Rough figures, taken from calculations and perturbed at random.

With the approximate DFT-r2SCAN functional, the Arrhenius activation energy for diffusion for vacancy-assisted diffusion of substitutional Ge on Ir sites in fcc Ir works out to about 3.82 eV.
For vacancy-assisted diffusion of substitutional Mn on Ta sites in bcc Ta, approximate DFT-r2SCAN gives the Arrhenius activation energy for diffusion as about 3.42 eV.
Question: For Ga migration by the vacancy mechanism in Ag (Fm-3m, fcc, on Ag's site, paired with a vacancy of Ag), what is the Arrhenius activation energy for diffusion in approximate DFT-r2SCAN? Answer: 1.58 eV.
The Arrhenius activation energy for diffusion for vanadium migration by the vacancy mechanism in Ru (P63/mmc, hcp, on Ru's site, paired with a vacancy of Ru), according to approximate DFT-r2SCAN, is about 5.2 eV.
Going by approximate DFT-r2SCAN, the Arrhenius activation energy for diffusion for vacancy-assisted diffusion of substitutional Nb on Ru sites in hcp Ru should be about 5.1 eV.
We report the approximate DFT-r2SCAN Arrhenius activation energy for diffusion for vacancy-assisted diffusion of substitutional Nb on Pt sites in fcc Pt (remark: The lowest form has the vacancy as far from the guest as the definition allows, so they may repel, and be kept together only by the definition) as about 2.5 eV.
Within the approximate DFT-r2SCAN approximation, the Arrhenius activation energy for diffusion for Mg migration by the vacancy mechanism in Mo (Im-3m, bcc, on Mo's site, paired with a vacancy of Mo) takes the value about 4.4 eV.
The table lists the approximate DFT-r2SCAN Arrhenius activation energy for diffusion for vacancy-assisted diffusion of substitutional Al on Rh sites in fcc Rh as about 3.3 eV.
Note on vacancy-assisted diffusion of substitutional Mn on Au sites in fcc Au: Arrhenius activation energy for diffusion with approximate DFT-r2SCAN is 0.89 eV.
For Co migration by the vacancy mechanism in Rh (Fm-3m, fcc, on Rh's site, paired with a vacancy of Rh), the approximate DFT-r2SCAN Arrhenius activation energy for diffusion is 3.30 eV.
